Estimates from a network trained on simulations for possibly hypothetical materials (not calculations):

crystal & space group & system & theory & remark & result \\
\hline
trigonal CoPtAsO6 & P-31c & - & ML-r2SCAN+U & - & B0 173 GPa \\
bilayer K2N & - & - & ML-r2SCAN+rVV10 & this method failed a lab check & work of separation 0.318 J/m2 \\
tetragonal In4SbTe3 & I4/mmm & neutral antimony vacancy, Sb-rich limit & ML-r²SCAN & - & formation energy 1.15 eV \\
NaSc2Al7C7 & P-6m2 & Ca on Na's site & ML-r2SCAN with HSE06 band edges & further charges may be stable & (0/1-) acceptor level above the valence band 1.17 eV \\